Estimates only: a machine-learned model predicted what each named method would give, and no value below is a calculation or measurement. Some random noise has been added.

With ML-predicted HSE06, the binding energy (neutral pair relative to its separate neutral parts, positive if bound) for substitutional Nb on the Ti site as a nearest neighbour of an extra Mn atom between lattice sites in TiO2 (I41/amd) is 0.6 eV.
For the neutral binding energy (referenced to the two isolated neutral defects, positive if pairing is favoured) of the Cl-on-O substitution next to a single Ni interstitial in quartz-type GeO2, ML-predicted HSE06 yields -0.5 eV.
For the binding energy for the first-neighbour pair formed by one Ta atom in an interstitial position and interstitial Zn in La2O3 (P-3m1) (remark: all defects neutral), the ML-predicted HSE06 value is 0.6 eV.
In this work, the binding energy (neutral pair relative to its separate neutral parts, positive if bound) for a complex of the Cu_i defect and substitutional Ti on the Mg site at nearest-neighbour separation in MgO at the ML-predicted HSE06 level is 0.63 eV.
